Approximate values: calculated results with some random noise added.

Using approximate r2SCAN, we find that the interface segregation energy E<sub>seg</sub> with respect to bulk Si for substitutional Bi on Ge or Si sites at the Ge/Si(111) interface (impurity sheet density 1.95×10¹⁴ cm⁻²) is about 0.04 eV.
Note on the In<sub>0.5</sub>Al<sub>0.5</sub>As/In<sub>0.5</sub>Ga<sub>0.5</sub>As(001) heterostructure with an interfacial As atom replaced by Bi (impurity sheet density 0.72×10¹⁴ cm⁻²): E<sub>seg</sub> (relative to bulk In<sub>0.5</sub>Al<sub>0.5</sub>As) with approximate r2SCAN is about -0.20 eV.
Result for Li (interstitial) at the boundary between the Si<sub>0.5</sub>Ge<sub>0.5</sub> layer and the underlying Si(111) (impurity sheet density 1.95×10¹⁴ cm⁻²) (remark: the alloy is an ordered stand-in), approximate r2SCAN level, E<sub>seg</sub> (relative to bulk Si<sub>0.5</sub>Ge<sub>0.5</sub>): about 0.03 eV.
This section concerns the AlAs/GaAs(001) heterostructure with an interfacial As atom replaced by Te (impurity sheet density 1.56×10¹⁴ cm⁻²), whose E<sub>seg</sub> (relative to bulk GaAs) in approximate r2SCAN is about 0.1 eV.
With approximate r2SCAN, the E<sub>seg</sub> (relative to bulk GaAs) for an interstitial hydrogen atom at the interface of AlAs grown on (001)-oriented GaAs (impurity sheet density 1.56×10¹⁴ cm⁻²) (remark: a nearly equal site gives another shift) is -0.05 eV.
With exchange and correlation described by approximate r2SCAN, the interface segregation energy E<sub>seg</sub> with respect to bulk Si for interstitial O at the Ge/Si(110) interface (impurity sheet density 1.59×10¹⁴ cm⁻²) is -0.10 eV.
Modelling an interstitial fluorine atom at the interface of In<sub>0.5</sub>Al<sub>0.5</sub>As grown on (001)-oriented In<sub>0.5</sub>Ga<sub>0.5</sub>As (impurity sheet density 1.44×10¹⁴ cm⁻²) with approximate HSE06, one finds that the E<sub>seg</sub> (relative to bulk In<sub>0.5</sub>Ga<sub>0.5</sub>As) is -0.68 eV.
The approximate HSE06 number for the E<sub>seg</sub> (relative to bulk Si<sub>0.5</sub>Ge<sub>0.5</sub>) of F as an interstitial at the interface of Si0.5Ge0.5 on Si(111) (1.95×10¹⁴ per cm²) (remark: the alloy is an ordered stand-in) is 0.04 eV.
Method: approximate r2SCAN; property: E<sub>seg</sub> (relative to bulk Si<sub>0.5</sub>Ge<sub>0.5</sub>); structure: As in place of Ge or Si at the interface of Si0.5Ge0.5 on Si(001) (0.84×10¹⁴ per cm²) (remark: the alloy is an ordered stand-in); value: 0.0 eV.
The approximate r2SCAN result for the E<sub>seg</sub> (relative to bulk GaAs) of Cu (interstitial) at the boundary between the GaAs layer and the underlying Ge(110) (impurity sheet density 1.46×10¹⁴ cm⁻²) (remark: another sort of site lies lower) is -0.15 eV.
The approximate r2SCAN E<sub>seg</sub> (relative to bulk In<sub>0.5</sub>Ga<sub>0.5</sub>As) for cadmium substituted for gallium or indium at the interface between In<sub>0.5</sub>Ga<sub>0.5</sub>As and the InP(001) substrate (impurity sheet density 0.72×10¹⁴ cm⁻²) is 0.12 eV.
In approximate r2SCAN, the E<sub>seg</sub> (relative to bulk InP) associated with selenium substituted for arsenic or phosphorus at the interface between In<sub>0.5</sub>Al<sub>0.5</sub>As and the InP(001) substrate (impurity sheet density 0.72×10¹⁴ cm⁻²) is 0.05 eV.
We consider boron substituted for gallium or indium at the interface between In<sub>0.5</sub>Ga<sub>0.5</sub>P and the GaAs(001) substrate (impurity sheet density 0.78×10¹⁴ cm⁻²), for which the approximate r2SCAN E<sub>seg</sub> (relative to bulk GaAs) is about -0.1 eV.
For the In<sub>0.25</sub>Ga<sub>0.75</sub>N/GaN(0001) heterostructure with an interfacial N atom replaced by Bi (impurity sheet density 0.95×10¹⁴ cm⁻²), the E<sub>seg</sub> (relative to bulk GaN) at the approximate r2SCAN level of theory is about -1.01 eV.
Applied to indium substituted for aluminum or gallium at the interface between AlAs and the GaAs(001) substrate (impurity sheet density 1.56×10¹⁴ cm⁻²), approximate HSE06 gives the E<sub>seg</sub> (relative to bulk AlAs) as -0.04 eV.
